These calculated values have been blurred a little, so none is exact.

Result for CdCl2 on MoSi2N4 (remark: this method failed a lab check: barrier for holes), approximate r²SCAN+rVV10 with HSE06 band edges level, hole barrier from the lower sheet into the upper: 3.10 eV.
For reference, the approximate HSE06 hybrid DFT binding energy (positive if they attract) (between neutral defects) for a defect pair of Li at the Zn position and a Zn-on-Ga antisite defect in InGaZnO$_{4}$ (P2/m, #10, alloy in an ordered configuration) is about -0.03 eV.
For Hf migration by the interstitial mechanism in ZnTe (F-43m, zinc-blende, charge +2), the migration barrier (in all three dimensions) expected from approximate r2SCAN meta-GGA is 0.75 eV.
Approximate r2SCAN meta-GGA segregation energy (from the interior of Si0.75Ge0.25) for Te in place of Ge or Si at the interface of Si0.75Ge0.25 on Si(110) (1.19×10¹⁴ per cm²) (remark: the alloy is an ordered stand-in): 0.00 eV.
